Surrogate-model predictions for known or invented materials (not first-principles results):

* gadolinium oxide chloride (space group P4/nmm): ML-r2SCAN+rVV10 max. atomic moment 7 μ_B
* Ag3SI (space group R3): ML-DD-r2SCANH with spin-orbit coupling difference between the lowest direct and fundamental band gaps (E_dir − Eg) in DD-r2SCANH 0.02 eV
* intermetallic CrMn5Zr2 (space group I4/mmm): ML-DFT-r2SCAN vF,rms 3.3 ×10⁵ m/s
* Cu2PdS6 (copper palladium sulfide) (space group P-31m): ML-r2SCAN+rVV10 slope of ln(magnetic moment) vs. ln(volume) 2.0
* V9Bi3H48Rh8 (space group P3m1): ML-DFT-r2SCAN me*[001] 4 m₀
* Ag4OI2 (space group I4/mmm), at 300 K: ML-DFT-r2SCAN 90% quantile of the κL-weighted phonon frequency distribution 142 1/cm
* intermetallic TiTaPd2 (space group P4/mmm): ML-DFT-r2SCAN smallest principal value of unscreened ħω_p 5.1 eV
* Y3CoGa3Ge2 (yttrium cobalt gallium germanide) (space group P-62m): ML-DFT-r2SCAN spectral reflectance R(λ) at 450 nm 54 %
* intermetallic NdNi3Co2 (space group P6/mmm): ML-DFT-r2SCAN Im ε_inter at ħω = 2 eV 24
* AgSi2Bi (space group P4/mmm): ML-r2SCAN+rVV10 Im ε_inter at ħω = 2 eV 25
* MoNiAs2 (molybdenum nickel arsenide) (space group P6_3/mmc): ML-DFT-r2SCAN stiffness matrix element C13 125 GPa
* Mn2Zn (space group P4/nmm): ML-DFT-r2SCAN best-axis ρλ 11 ×10⁻¹⁶ Ω m²